# Surrogate-model predictions for known or invented materials (not first-principles results)

Calculations on FrMnVF6 in Imma with ML-r²SCAN+U (remark: without LO-TO splitting) yield a highest zone-center phonon frequency of 561 cm-1. With ML-DFT-r2SCAN, we obtain for Cs3Sc2AlF12 in P-1 (remark: without LO-TO splitting) a highest zone-center phonon frequency of 649 cm-1. With ML-DFT-r2SCAN, we obtain for GaSnO(BO3) in Pnma, orthorhombic (remark: without LO-TO splitting) a highest zone-center phonon frequency of 1340 cm-1. With ML-DFT-r2SCAN, we obtain for Mn3CrTe6 in F-43m, cubic (remark: without LO-TO splitting) a highest zone-center phonon frequency of 218 cm-1. Calculations on Mg4Te3S in P3m1, trigonal with ML-r²SCAN+rVV10 (remark: without LO-TO splitting) yield a highest zone-center phonon frequency of 343 cm-1. With ML-DFT-r2SCAN, we obtain for CdBa4O5 in Cmc2_1, orthorhombic (remark: without LO-TO splitting) a highest zone-center phonon frequency of 460 cm-1. Calculations on HgCdSi2P4 in I-4, tetragonal with ML-DFT-r2SCAN (remark: without LO-TO splitting) yield a highest zone-center phonon frequency of 476 cm-1. With ML-DFT-HSE06, we obtain for Sr2Ca2HfTiO8 in Cm (remark: without LO-TO splitting) a highest zone-center phonon frequency of 792 cm-1. With ML-DFT-r2SCAN, we obtain for LaOSe in Fmm2, orthorhombic (remark: without LO-TO splitting) a highest zone-center phonon frequency of 432 cm-1. Calculations on HfCo7NiGe6S20 in P2_1/m, monoclinic with ML-DFT-r2SCAN (remark: without LO-TO splitting) yield a highest zone-center phonon frequency of 411 cm-1. Calculations on Ba3PdPtO6 in C2/c, monoclinic with ML-DFT-r2SCAN (remark: without LO-TO splitting) yield a highest zone-center phonon frequency of 592 cm-1. With ML-DFT-r2SCAN, we obtain for C10H8Br2N2Pd in C2/c (remark: without LO-TO splitting) a highest zone-center phonon frequency of 3236 cm-1. With ML-DFT-r2SCAN, we obtain for Sr2Nb2O7 in P-1 (remark: without LO-TO splitting) a highest zone-center phonon frequency of 887 cm-1. With ML-r²SCANh, we obtain for La2ZrO5 in Pnma, orthorhombic (remark: without LO-TO splitting) a highest zone-center phonon frequency of 706 cm-1. With ML-DFT-r2SCAN, we obtain for LuNbO3 in P2_1, monoclinic (remark: without LO-TO splitting) a highest zone-center phonon frequency of 708 cm-1. Calculations on V2Co14Ni3Te7O50 in P4/mmm, tetragonal with ML-r²SCANh (remark: without LO-TO splitting) yield a highest zone-center phonon frequency of 825 cm-1. Calculations on Ba3Sc2P4 in Pnnm, orthorhombic with ML-HSEsol (remark: without LO-TO splitting) yield a highest zone-center phonon frequency of 379 cm-1. With ML-DFT-r2SCAN, we obtain for KLu(SO4)2 in P2_1/m, monoclinic (remark: without LO-TO splitting) a highest zone-center phonon frequency of 1281 cm-1. Calculations on PbSn3Mo4O16 in C2/m, monoclinic with ML-DFT-r2SCAN (remark: without LO-TO splitting) yield a highest zone-center phonon frequency of 967 cm-1. With ML-DFT-r2SCAN, we obtain for LaBS3O12 in C2/c (remark: without LO-TO splitting) a highest zone-center phonon frequency of 1406 cm-1. With ML-DFT-r2SCAN, we obtain for Y6Si10O29 in C2, monoclinic (remark: without LO-TO splitting) a highest zone-center phonon frequency of 1149 cm-1. Calculations on Au2N in P-3m1, trigonal with ML-DFT-r2SCAN (remark: without LO-TO splitting) yield a highest zone-center phonon frequency of 893 cm-1. Calculations on KTlSnCI2O12 in P-1 with ML-DFT-r2SCAN (remark: without LO-TO splitting) yield a highest zone-center phonon frequency of 1173 cm-1. Calculations on copper antimony disulfide (CuSbS2) in Pnma, orthorhombic with ML-r²SCAN+rVV10 (remark: without LO-TO splitting) yield a highest zone-center phonon frequency of 351 cm-1.